Surrogate-model predictions

## monoclinic ZrO2, diffusing Cr interstitials in charge state +2
estimated HSE06 results
energy barrier for diffusion (excluding formation): 2.69 eV

## C, Be on interstitial sites, q = +2, diamond-cubic
surrogate r2SCAN results
migration barrier: 0.86 eV

## h-BN in P63/mmc, substitutional Mn on the B site and the Ti-on-B substitution side by side
ML-estimated HSE06 results
binding energy (positive if they attract) (Mn_B(-1) + Ti_B(-1) → Mn_B–Ti_B(-2)): 0.28 eV

## Al2O3, As_int in charge state 0, corundum
ML-predicted HSE06 results
long-range migration barrier: 1.62 eV

## hexagonal La2O3, F_O-Na_i complex
ML-predicted HSE06 results
remark: shallow levels aren't counted
transition level above valence band (+2/0): 4.75 eV

## wurtzite GaN in P63mc, complex of the Hf_Ga substitutional defect and a single Mn atom replacing Ga at nearest-neighbour separation
ML-estimated HSE06 results
binding energy for all-neutral constituents: 2.22 eV

## β-Si3N4, interstitial C beside substitutional Nb on the Si sublattice
ML-HSE06 results
remark: shallow levels aren't counted
+2/+1 thermodynamic level (from VBM): 1.01 eV

## zinc-blende AlAs, nearest-neighbor pair of an extra, interstitial Fe atom and P on the Al site
surrogate HSE06 results
association energy for P_Al(+2) + Fe_i(0) → P_Al–Fe_i(+2): 0.21 eV

## bixbyite In2O3, Ti atom occupying an In site next to a K atom at an interstitial site
surrogate HSE06 results
pair binding energy at total charge +2: -0.19 eV

## diamond cubic Si in Fd-3m, Au-on-Si substitution directly beside interstitial N
surrogate HSE06 results
binding energy (positive if they attract) (Au_Si(0) + N_i(+1) → Au_Si–N_i(+1)): 1.1 eV

## alpha-SnO in P4/nmm, As-on-O substitution as a nearest neighbour of a single N interstitial
ML-HSE06 results
neutral binding energy: 1.2 eV

## diamond-cubic Ge in Fd-3m, nearest-neighbour configuration of Si on the Ge sublattice and the Be interstitial
ML-predicted HSE06 results
remark: shallow levels aren't counted
location of ε(+2/0) above the valence band edge: 0.24 eV

## InGaAs2, interstitial Li atom with charge +1, ordered zinc-blende
ML-estimated HSE06 results
migration barrier: 0.44 eV

## Hf0.5Zr0.5O2 in hafnia's polar orthorhombic form, with Hf and Zr in alternate (001) planes, Na on Zr's site next to Sb on Hf's site
ML-HSE06 results
neutral binding energy: 3.8 eV

## α-quartz SiO2, interstitial Li and the C-on-O substitution side by side
surrogate HSE06 results
binding energy with the Fermi level at mid-gap: 0.57 eV

## Cu2O, interstitial Mn carrying total charge 0, cuprite
surrogate r2SCAN results
migration barrier: 0.5 eV

## polar orthorhombic HfO2, Ag-on-Hf substitution and interstitial K side by side
estimated HSE06 results
remark: shallow levels aren't counted
thermodynamic charge transition level (-2/-4) from the valence band: 6.05 eV

## 4H-SiC, Na interstitial next to a single As atom replacing Si
ML-predicted HSE06 results
remark: shallow levels aren't counted
ε(+2/0) measured down from the conduction band edge: 0.4 eV

## YF3 in Pnma, Co migration by the interstitial mechanism, orthorhombic, charge +3
estimated r2SCAN results
migration barrier: 2.04 eV

## AlN (aluminum nitride), interstitial vanadium paired with germanium replacing aluminum
ML-predicted HSE06 results
remark: shallow levels aren't counted
E(0/−) - E_VBM: 4.7 eV

## rutile SnO2, Ag_Sn-Ni_Sn complex
ML-estimated HSE06 results
remark: shallow levels aren't counted
-3/-4 thermodynamic level (from VBM): 2.66 eV

## zinc-blende InP, Mg substituting for In paired with an extra, interstitial In atom
ML-HSE06 results
binding energy with the Fermi level at the conduction band's bottom: 0.67 eV

## zinc-blende SiGe, first-neighbour pair formed by a single Ge vacancy and the Ni-on-Ge substitution, an ordered alloy
ML-estimated HSE06 results
binding energy associated with Ni_Ge(0) + v_Ge(0) → Ni_Ge–v_Ge(0): 1.04 eV

## sphalerite (ZnS), one As atom in place of a host S atom in the first coordination shell of an interstitial Cl atom
surrogate HSE06 results
remark: shallow levels aren't counted
transition level below conduction band (+2/+1): 3.24 eV